Values estimated by a neural network for possibly hypothetical materials

Al(111)/ZnO(10−10)
functional: ML-r2SCAN+rVV10 with HSE06 band edges
barrier height ΦBn: -0.37 eV

Cs2LiAlAsP (Pbam)
functional: ML-r2SCAN+rVV10
predicted band-gap energy: 1.44 eV

zinc magnesium tungsten nitride Zn2MgWN4 (I-4), (110) facet
functional: ML-r²SCAN
specific surface energy: 1.80 J m⁻²

GaHf3N2 (P63/mmc), (10-10) surface
functional: an ML model of the study of adsorption in HSE06 (starting from r2SCAN's structures)
N adsorption energy (HSE06): -1.65 eV

titanium niobium carbide Ti2Nb2C3 (C2/m), titanium–niobium anti-site defect pair, charge: 0
functional: ML-r²SCAN
antisite pair formation energy (nearby sites): 0.09 eV

Cd0.0625Mg0.9375Se0.5Te0.5/In0.5Al0.4375Ga0.0625As0.4375Sb0.5625 on In0.375Ga0.625Sb(110)
functional: ML-HSE06+SOC
remark: this method failed a lab check
ΔEv (Cd0.0625Mg0.9375Se0.5Te0.5 relative to In0.5Al0.4375Ga0.0625As0.4375Sb0.5625): -1.41 eV

Gd3InAs4Se4O4 (R3m), at 300 K
functional: ML-r2SCAN+rVV10
isotopically pure lattice thermal conductivity: 2.00 W/mK

La5Ru4As4N6 (I4/mmm)
functional: ML-r²SCAN
predicted band-gap energy: 0.00 eV

Hf2Co3NiAgO9 (P3m1)
functional: ML-r2SCAN+U
hole effective mass mp*: 5.7 m0

ScPt/α-Ga2O3(0001) Schottky junction
functional: ML-r2SCAN with HSE06 band edges
remark: this method failed a lab check
barrier height ΦBn: 0.10 eV

Ba2U3Cu4As3N6 (C2/c)
functional: ML-r²SCAN
mean κ_lat at 300 K with no phonon–isotope scattering (r2SCAN phonon BTE): 2.43 W/mK

InxAl1−xP (x = 0.8125)/In0.1875Al0.8125As0.0625P0.9375 heterojunction, pseudomorphic on GaAs(110)
functional: ML-HSE06+SOC
remark: this method failed a lab check
ΔEc (In0.1875Al0.8125As0.0625P0.9375 relative to In0.8125Al0.1875P): -0.07 eV

glassy Al0.46Ba0.27Bi0.16Ge0.11OxNy (N/(N+O) = 0.16)
functional: ML-r2SCAN+rVV10
remark: a learned potential made the glass
formation energy relative to the pure elements: -2.51 eV atom⁻¹

MgAg/Si(110) Schottky junction
functional: ML-r2SCAN with HSE06 band edges
remark: this method failed a lab check
barrier height ΦBn: 0.58 eV

rubidium yttrium fluoride RbYF4 (Pnma)
functional: ML-r²SCAN
electron band mass: 0.62 m0

InxGa1−xAs (x = 0.25)/InAs heterojunction, pseudomorphic on In0.5625Ga0.4375As(001)
functional: ML-HSE06+SOC
remark: this method failed a lab check
ΔEc (InAs relative to In0.25Ga0.75As): -0.22 eV

amorphous Si77Mg23 oxynitride with 8% N
functional: ML-r²SCAN
remark: a learned potential made the glass
energy of formation (E_form): -2.73 eV atom⁻¹

Y2Mg9In6Ge3As18 (P4_2/mnm)
functional: ML-HSE
optical dielectric constant: 9.6

SnSi2Te6 (C2/c), Te(Si)
functional: ML-HSE
remark: further charges may be stable
(+1/0) thermodynamic transition level above the valence band edge: 0.24 eV

amorphous Ni28Te37Se35
functional: ML-r2SCAN+rVV10
remark: a learned potential made the glass
mass density: 5.53 g/cc

glassy Hf0.82Al0.11Sr0.07O1.875
functional: ML-r2SCAN+rVV10
remark: a learned potential made the glass
E: 141 GPa

strontium calcium magnesium nitride Sr4CaMgN2 (Pmmn)
functional: ML-r2SCAN, quasi-harmonic to first order
mean linear thermal expansion coefficient at 300 K from r2SCAN: 15.7 10⁻⁶/K

NdBe2B2O6F (Pmn2_1)
functional: ML-r²SCAN
ε∞ (r2SCAN): 3.16

Rb2PIr2RhS5 (P212121)
functional: ML-r²SCAN
ε∞ (r2SCAN): 8.3

Na2C2O4N8·3H2O (C2)
functional: ML-r²SCAN
hole effective mass mp*: 13.0 m0

MoSSe monolayer (Se side down) contacted by CoSi2(111)
functional: ML-r2SCAN+rVV10 with HSE06 band edges
remark: this method failed a lab check
barrier height ΦBn: 1.41 eV

ordered TlIn0.5Al0.5Te2 (P4/nbm)
functional: ML-r2SCAN+rVV10
incompressibility: 27.3 GPa

β-Al1.25In0.25Ga0.5O3/β-AlxIn1−xGaO3 (x = 0.75) heterojunction, pseudomorphic on β-In0.25Ga1.75O3(001)
functional: an ML model of a dielectric-dependent hybrid+SOC
remark: this method failed a lab check
ΔEc (β-Al0.75In0.25GaO3 relative to β-Al1.25In0.25Ga0.5O3): -0.21 eV

glassy Mg0.49Si0.18Sc0.18Ta0.15O1.495
functional: ML-HSE
remark: a learned potential made the glass
predicted bandgap energy with band tails included: 5.21 eV

glassy Al24Ga10Te66
functional: ML-r2SCAN+rVV10
remark: a learned potential made the glass
mass density: 4.93 g/cc

KCr(TeO3)2 (R3), at 300 K
functional: ML-r2SCAN+U
isotopically pure lattice thermal conductivity: 2.72 W/mK

calcium yttrium aluminum oxide CaYAl3O7 (Cmm2)
functional: ML-r²SCAN
remark: without LO-TO splitting
ω_max(Γ): 934 cm⁻¹